Estimates, from a fitted model

For each compound: ML-estimated modulus of elasticity [GPa]; ML-estimated room-temperature thermal conductivity [W/(m K)]; ML-estimated rigidity modulus [gigapascals]; ML-estimated Debye temperature θ_D [K]; ML-estimated compression modulus [GPa]
Gd3 O7 Ta1 = 195, 1.22, 79, 413, 140
C1 Ga1 N1 Ti3 = 311, 18.7, 129, 655, 200
Cu1 Ga1 Hg1 S3 = 72, 1.15, 27.2, 246, 71
N3 Nd2 = 150, 3.64, 59, 347, 120
Al0.8Co6.0672Si0.2528W0.88 = 255, 16.1, 96, 436, 220
hafnium dichloride = 69, 7.7, 27.2, 236, 46
Ta0.297Nb0.033Fe0.45Al0.22 = 286, 9.6, 112, 422, 210
Ti0.97In0.03 = 119, 16.0, 45.9, 397, 100
CeCl2Ir2Si = 106, 1.95, 39.7, 240, 90
Al0.22Ta0.3267Fe0.45Nb0.0033 = 288, 9.9, 112, 412, 210
Fe1 Ga3 Sr1 = 102, 6.6, 41.0, 301, 69
V2SiC = 315, 32.9, 126, 666, 210
Co0.78Mo12.22 = 302, 56, 114, 441, 270
Ta1.6As1.4 = 226, 6.5, 88, 347, 170
Li2 N2 O3 Ti3 = 241, 6.3, 96, 665, 150
Ni4Sb3.47Sn8.53 (Im-3) = 102, 33.5, 37.9, 244, 80